A (332)-oriented surface of lithium gallium disulfide (I-42d, tetragonal) was studied in ML-r2SCAN, where its surface energy equals 0.68 J/m².
Within ML-r2SCAN, a (201)-oriented surface of Mn$_2$Ta$_{13}$ (P4$_2$/mnm, tetragonal) is found to have a surface energy of 2.83 J/m².
Within ML-r2SCAN, the (110) surface of Pt3P4 (Pca21) is found to have a surface energy of 1.46 J/m².
Within ML-r2SCAN, a (110)-oriented surface of Cu$_3$PdCa (Pm-3n, cubic) is found to have a surface energy of 1.20 J/m².
Within ML-r²SCAN+rVV10, a (137)-oriented surface of Zn$_8$Pd (Fmmm, orthorhombic) is found to have a surface energy of 1.15 J/m².
Within ML-r²SCAN+U, a (001)-oriented surface of zinc metavanadate (P-1, triclinic) is found to have a surface energy of 0.52 J/m².
Within ML-r²SCAN+rVV10, the (0001) surface of PtSnSe (R3) is found to have a surface energy of 1.06 J/m².
Within ML-r2SCAN, a (101)-oriented surface of OsAu$_2$SnO$_4$ (P1, triclinic) is found to have a surface energy of 0.57 J/m².
The (11-1) surface of SrHf2O5 (P21/c) was studied in ML-r2SCAN, where its surface energy equals 1.05 J/m².
A (133)-oriented surface of CoInB (Fmmm, orthorhombic) was studied in ML-PBEsol, where its surface energy equals 1.10 J/m².
Within ML-r2SCAN, a (11-20)-oriented surface of PdYSb (P-6m2, hexagonal) is found to have a surface energy of 1.10 J/m².
A (21-30)-oriented surface of Ti$_4$BeN$_3$ (P6$_3$/mmc, hexagonal) was studied in ML-LDA, where its surface energy equals 2.38 J/m².